Surrogate-model predictions

[estimated r2SCAN+rVV10] tetragonal CrO₂(101)/tetragonal PbTiO₃(100) junction (remark: this method failed a lab check: work of separation): work of separation = 1.7 J/m2
[estimated r2SCAN+rVV10] cubic ZrRu(100)/cubic CoSi(100) junction: work of separation = 4 J/m2
[estimated r2SCAN+rVV10] P-421m BaTe3(100) on F-43m InP(110): work of separation = 0.4 J/m2
[estimated r2SCAN+rVV10] Pnma Sr2Ge(001) on I-42d MgGeP2(110): work of separation = 1.2 J/m2
[estimated r2SCAN+rVV10] orthorhombic Ca₂SnO₄(010)/mullite-type Bi₂Al₄O₉(100) junction: work of separation = 1.5 J/m2
[estimated r2SCAN+rVV10] tetragonal Nb₅Ge₃(110)/rhombohedral Ni₃C(011̄2) junction: work of separation = 4.5 J/m2
[estimated r2SCAN+rVV10] P63/mmc TaS2(0001) on I-42d AgGaS2(101) (remark: this method failed a lab check: work of separation): work of separation = 0.4 J/m2
[estimated r2SCAN+rVV10] pyrochlore Bi₂Ru₂O₇(111)/monoclinic NbSb₂(101̄) junction: work of separation = 1.3 J/m2